tetragonal Ca$_6$Y$_3$Ti$_9$Rh$_2$Au$_4$ in P-4m2, tetragonal
functional: ML-r2SCAN meta-GGA
reflectance (450 nm): 46.6 %

orthorhombic BaCo$_2$Si$_8$ in Cccm, orthorhombic
functional: ML-r2SCAN meta-GGA
elastic constant (C33): 222 GPa

SnO$_2$/In$_2$O$_3$/B$_2$O$_3$-doped HfO$_2$ glass (9.8 mol% SnO$_2$, 4.9 mol% In$_2$O$_3$ and 3.8 mol% B$_2$O$_3$)
functional: ML-r2SCAN with HSE06's shift
remark: a learned potential made the glass; this method failed a lab check
refractive index at 633 nm: 2.056

orthorhombic Ca$_8$Y$_4$Al$_3$In$_3$ in Pmmm, orthorhombic
functional: ML-r2SCAN meta-GGA
reflectance (633 nm): 57.8 %

ScNiP2 in P4/nmm
functional: ML-r2SCAN+rVV10
reflectance (633 nm): 54.6 %

tetragonal Cu$_5$Mo$_3$ in P4/mnc, tetragonal
functional: ML-r2SCAN meta-GGA
reflectance (633 nm): 63.6 %

orthorhombic La$_2$YAu$_3$ in Cmmm, orthorhombic
functional: ML-r2SCAN meta-GGA
Poisson ratio: 0.366

TbHf6Br3N6O12 in I4/mmm
functional: ML-r2SCAN shifted to the HSE06 gap
birefringence at 589 nm: 0.050

ZnCo3Fe8O16 in P1
functional: ML-HSE06 hybrid DFT
estimated least direct gap: 2.21 eV

MgGa$_2$/CdS(0001) Schottky contact
functional: ML-r2SCAN with HSE06 band edges
remark: this method failed a lab check
hole barrier: 2.41 eV

tetragonal Y$_2$Rh$_4$InP$_3$ in P-4m2, tetragonal
functional: ML-r2SCAN meta-GGA
wavelength (dip in reflectance): 536 nm

triclinic Ge$_{10}$H$_{12}$Cl$_4$CoN$_2$ in P-1, triclinic
functional: ML-r2SCAN+rVV10
cohesive energy: 3.35 eV/atom

K2Sc2ZrS6 in R-3c
functional: ML-r2SCAN+rVV10 shifted to the HSE06 gap
refractive index at long wavelengths: 2.36

tetragonal Sm$_{15}$TlIn$_2$Ga$_4$Si$_2$ in I-4, tetragonal
functional: ML-r2SCAN+rVV10
unscreened plasma energy of free electrons: 1.10 eV

ScRhGa4 in Pmma
functional: ML-r2SCAN meta-GGA
sunlight absorbed by an opaque piece: 41.7 %

tetragonal RhNi$_4$Al in I4/mcm, tetragonal
functional: ML-r2SCAN meta-GGA
interband ε2 (1.25 eV): 40.1